Estimates, from a fitted model

For each compound: ML-estimated mean atomic volume [Å³]; ML-estimated formation enthalpy [eV/atom]; ML-estimated linear thermal expansion coefficient [10⁻⁶/K]; ML-estimated Debye θ [K]
Ag5Sm4Si4O16F = 13.28, -2.68, 9.9, 354
TlInP₂S₆ = 23.8, -0.49, 16.8, 182
Ge₄SBr₂N₂O₄ = 19.36, -1.05, 12.3, 263
Cs₂RbGa₃F₁₂ = 16.20, -3.06, 21.4, 274
ErCdNa₄ = 33.7, -0.04, 39.9, 163
K₃La₃Y₂Te₉ = 36.9, -1.64, 17.0, 167
LuFeB₅O₁₀ = 9.06, -2.75, 5.5, 679
Li10Ho6Nb2MoO22 = 11.28, -2.99, 14.6, 460
Ge2PdRh = 15.33, -0.52, 12.9, 315
MoCoGe = 13.21, -0.21, 10.2, 422
Ce₂Te₄Br₂Se₁₁ = 29.1, -0.65, 17.9, 167
Gd₆N₈O₄₉ = 14.85, -1.02, 23.5, 252
Ba4YV3N12 = 16.01, -0.98, 10.9, 349
BaB₄H₁₂S₂Cl₄ = 14.38, -0.64, 29.0, 219
EuHoCuO3 = 14.80, -2.92, 8.6, 317
Ba2Be(OF)2 = 15.83, -3.52, 16.0, 308